an ML model of a learned potential predicts that amorphous As12Si9Se79 has a dens. of 3.86 g cm⁻³.
ML-DD-RSH-CAM predicts that germanium-site aluminum in Ge(SO₃)₂ (P2₁/c) (remark: further charges may be stable) has an ε(0/−) − Ev of 2.81 eV.
ML-RPBE gives a (031)-oriented MoCrCo surface (Imma) a DFT-RPBE adsorption energy E_ads of H of -0.78 eV.
ML-r2SCAN meta-GGA gives a pair of In_Sn and Sn_In antisite defects in ZnIn₂SnO₆ (R3) (charge: 0) a formation energy of a close antisite pair of 0.21 eV.
ML-r2SCAN meta-GGA predicts that ZrMg₂Cu₂ (C2/m) has a modulus of elasticity in shear of 34.2 GPa.
ML-r2SCAN with HSE06 band edges predicts that calcium-site lithium in CaZn₃O₄ (Cm) (remark: further charges may be stable) has an ε(+/0) − Ev of 0.84 eV.
ML-r2SCAN+rVV10 with HSE06 band edges predicts that Se (101̄0) (P3₁21) covered by MoS₂ (0001) (P6₃/mmc) has a band offset VBM(MoS₂) − VBM(Se) of -0.27 eV.
ML-r2SCAN+rVV10 predicts that Sr₃LuRhO₆ (R3̄c) has a B0 of 127 GPa.
ML-r2SCAN and r2SCAN+rVV10 predicts that Ga₂GeTe (I4̄2d) has a static dielectric constant ε0 of 16.4.
ML-r2SCAN meta-GGA gives a (106)-oriented ScMg₃Ni₄ surface (P4/mmm) an E_vac − EF of 3.92 eV.
ML-r2SCAN meta-GGA predicts that Rb₂Mg(CO₃)₂ (R3̄m) has a static dielectric constant ε0 of 6.47.
ML-r2SCAN meta-GGA gives manganese in nickel at 700 K a free energy of solute segregation to grain boundaries of -0.21 eV.
ML-r2SCAN meta-GGA gives amorphous SiO2/HfO2 with an oxide layer of 50% Ce and 50% Li (remark: a learned potential made the glass; this method failed a lab check; the HfO2 is largely crystalline) a gate threshold voltage shift of -0.726 V.
ML-r2SCAN with HSE06 band edges predicts that NbRh on Si(110), with segregated Al (remark: this method failed a lab check) has an n-type Schottky barrier of 0.56 eV.
ML-HSE06 hybrid DFT predicts that lithium-site tin in KNaLiPS₄ (I4̄) (remark: further charges may be stable) has an ε(0/−) − Ev of 2.84 eV.
ML-r2SCAN meta-GGA gives PdBi2 on 6H-SiC(000-1) an interfacial energy γ of 1.37 J/m2.
ML-r2SCAN+U gives HfTaVO₆ (P4₂nm) (T/K = 300) an isotopically pure κph of 8.4 W/mK.
ML-r2SCAN meta-GGA predicts that a (100)-oriented AlMgAs surface (P4/nmm) has a specific surface energy of 0.55 J/m2.
ML-r2SCAN+rVV10 predicts that the andalusite-structured Al₂SiO₅ (101)–Na (110) interface (remark: this method failed a lab check) has a work of separation W_sep of 0.66 J/m2.
ML-r2SCAN+rVV10 predicts that a (100)-oriented KCa₂SbO surface (P4/mmm) has a specific surface energy of 0.78 J/m2.
ML-r2SCAN meta-GGA predicts that Na₂MoTiO₆ (R3) has a ΔHf of -2.50 eV per atom.
ML-HSE06 + SOC predicts that AlAs0.25P0.75/Al0.3125Ga0.6875As on Ge(110) (remark: this method failed a lab check) has a band offset VBM(AlAs₀.₂₅P₀.₇₅) − VBM(Al₀.₃₁₂₅Ga₀.₆₈₇₅As) of -0.66 eV.
ML-r2SCAN meta-GGA gives CsZn₃ (I4̄m2) a B0 of 24.2 GPa.
ML-r2SCAN meta-GGA gives the (001) surface of La4Ga3FeSb8 (P-4n2) an E_vac − EF of 4.62 eV.